We used a machine-learned model to estimate what the named method would give for every value below; these are not calculations or measurements. Some random noise has been added.

With the ML-r2SCAN functional, the relaxed interfacial work of separation for the Au(111)/B-ended W2B(001) (CuAl2 structure) boundary decorated with an amount of S equivalent to 2/3 ML (remark: not checked against measurements) works out to 0.1 J/m².
For the film-substrate work of separation (including relaxation, with the impurity remaining on the surface where it is more stable) for an interface holding N at a coverage of 1/2 ML between V(110) and X1 oxyorthosilicate-type La2SiO5(-101) (remark: this method failed a lab check: a work of adhesion's change between two substrates), the ML-r2SCAN+rVV10 value is 1.57 J/m².
The value we adopt for the ML-r2SCAN+rVV10 relaxed adhesion energy (work per area to split the interface, minimized over which surface keeps the impurity) of the Rh(111)/LaPO4(010) (monazite structure) junction incorporating N impurities at 3.5e14 cm⁻² (remark: this method failed a lab check: a work of adhesion's change between two substrates) is 0.7 J/m2.
The short answer is that the ML-r2SCAN+rVV10 relaxed separation work (lower of the values for leaving the impurity on the film or on the substrate) for a film of Bi(0001) on rock salt-type VC(001) with 9.7e14 atoms/cm² of C at the interface (remark: this method has passed no lab check, and failed one on pairs that react) is 0.6 J/m².
Next is Pd(111) in contact with olivine-type BeAl2O4(100) across an interface containing 9.7 atoms of Cl per square nanometre (remark: not checked against measurements), where ML-r2SCAN puts the work of separation after relaxation at 0.6 J/m².
When Ir(001) on Al2O3(100) (β-gallia structure) with 1.2e15 H atoms per square centimetre between them (remark: this method failed a lab check: a work of adhesion's change between two substrates) is treated with ML-r2SCAN+rVV10, the work of adhesion (energy per area to part the interface into relaxed surfaces, leaving the impurity where the energy is lower) is about 0.6 J/m2.
The value we adopt for the ML-r2SCAN relaxed separation work of the Cu(111)/YB6(111) (calcium hexaboride structure) interface after the addition of 2.3 atoms/nm² of Al (remark: not checked against measurements) is about 1.8 J/m².
For the interfacial work of separation of Ag(111) on SiO2(111) (α-cristobalite structure) with 10.5 Cl atoms per square nanometre where the two meet (remark: not checked against measurements), ML-r2SCAN yields 0.0 J/m2.
[ML-r2SCAN] The impurity-modified work of separation for the Au(111)/AlF3(01-12) (rhombohedral trifluoride structure) boundary decorated with a sheet density of 9.0e14 Cl atoms per cm² (remark: not checked against measurements) is about 0.1 J/m2.
The ML-r2SCAN functional places the interfacial work of separation (both surfaces relaxed, impurity retained by the one that binds it more strongly) for a layer of Bi(0001) on a substrate of MnP-type NiSi(210) with 6.4 F atoms per square nanometre sandwiched between them (remark: not checked against measurements) at 0.1 J/m².
ML-r2SCAN relaxed film-substrate work of separation for Co(0001) on fluorite-type CeO2(111) with 7.9 atoms/nm² of Cl where the two meet (remark: not checked against measurements): about 0.17 J/m².
The ML-r2SCAN work of separation after relaxation for TaN(001) (rock salt structure) covered first with an amount of Mn equivalent to 0.12 ML and then with Cu(001) (remark: not checked against measurements) is about 2.69 J/m².
Next is an interface holding a sheet density of 1.2e15 O atoms per cm² between Y(0001) and rock salt-type MgO(001) (remark: this method failed a lab check: a work of adhesion's change between two substrates), where ML-r2SCAN+rVV10 puts the relaxed separation work (lower of the values for leaving the impurity on the film or on the substrate) at about 0.9 J/m².
In the ML-r2SCAN description of the In(101)/rock salt-type HfC(001) interface with 3.4e14 B atoms per square centimetre (remark: not checked against measurements), the work of separation (relaxed, with the impurity staying on whichever surface gives the lower energy) is about 1.54 J/m2.
Here the work of separation after relaxation for the NiAl(110)/ReB2(11-20) (rhenium diboride structure) interface after the addition of N at a coverage of 0.50 ML (remark: this method has passed no lab check, and failed one on pairs that react) is given by ML-r2SCAN+rVV10 as 3.6 J/m².
The entry for Cd(0001) deposited over 7.4e14 Cl atoms per square centimetre on V-ended VB2(0001) (aluminium diboride structure) (remark: this method has passed no lab check, and failed one on pairs that react) records the ML-r2SCAN+rVV10 film-substrate work of separation (including relaxation, with the impurity remaining on the surface where it is more stable) as about 0.5 J/m².
Within the ML-r2SCAN approximation, the work of separation after relaxation for the RuAl(110)/Sr-ended orthorhombic perovskite-type SrZrO3(101) interface with F at 1/4 monolayer coverage (remark: not checked against measurements) takes the value about 0.8 J/m².
[ML-r2SCAN] The impurity-modified work of separation for an interface holding 0.86 ML of S between Pd(111) and SrSnO3(001) (orthorhombic perovskite structure) (remark: not checked against measurements) is 0.2 J/m².
